monoclinic Ta2Se3(10-1)/orthorhombic LaYO3(100) contact; ML-r2SCAN+rVV10 with HSE06 band edges (remark: this method failed a lab check); electron barrier: 3.42 eV
LaAuSn in P63mc, (11-20) surface; ML-DFT-r2SCAN; work function: 3.63 eV
ZrO(C2O4) in R-3m; ML-DFT-r2SCAN; electronic permittivity by r2SCAN: 3.30
MgCdSi2P4 in I-4, O at an interstitial site; an ML model of the study of a defect (r2SCAN, against HSE06's band edges) (remark: further charges may be stable); defect's formation energy in mid-gap, under the growth that favours it: 2.29 eV